Estimates, from a fitted model

# ML-estimated volume per atom [Å³]; ML-estimated fusion temperature [K]; ML-estimated linear expansion coefficient [10⁻⁶/K]; ML-estimated thermal conductivity [W/(cm K)]; ML-estimated Debye temperature [K]
O8H5NiCr3Ir2 = 9.06 1300 10 0.033 440
Lu0.93Pr0.07PO4 = 11.74 1900 6.2 0.069 480
Ni4Cl6O (P63mc, no. 186) = 18.37 1000 19 0.026 260
Cd5Si2 = 21.5 710 19 0.24 230
Cd3GeO = 18.88 770 16 0.064 170
NaNbMo0.15W0.85O6 = 12.52 1400 11 0.020 400
Ta3H10Pt5S2I3Cl4 = 17.77 700 20 0.014 160
SrBaCo5H2BrO10 = 12.88 1400 13 0.019 340
LuGa4 = 18.58 950 17 0.26 260
MnGa5 = 17.69 760 15 0.15 350
CuGe3P2 = 19.40 860 10 0.045 370
Nd4Ga2O9 = 15.42 2200 8 0.040 400
CaH7C2PO8 = 9.47 640 23 0.012 400
Yb3AlO = 21.9 1500 16 0.070 260
CeCu4Ag = 15.83 1200 15 0.22 260
Dy2Mn3Pd9P7 (P-6) = 15.26 1400 14 0.046 280